Properties predicted by machine learning for possibly hypothetical materials.

At the ML model of a dielectric-dependent hybrid + spin-orbit coupling level, a β-AlGaO3/β-Ga2O3 heterostructure, (001) orientation, at the in-plane lattice constant of β-Al0.25Ga1.75O3 (remark: this method failed a lab check) shows a valence band discontinuity ΔEv (positive if higher in β-AlGaO3) of -0.10 eV.
According to an ML model of a dielectric-dependent hybrid + spin-orbit coupling, a Ba0.5Pb0.5TiO3/NaSbO3 heterostructure, (001) orientation, at the in-plane lattice constant of LSAT (remark: this method failed a lab check) has a valence band discontinuity ΔEv (positive if higher in Ba0.5Pb0.5TiO3) of 2.06 eV.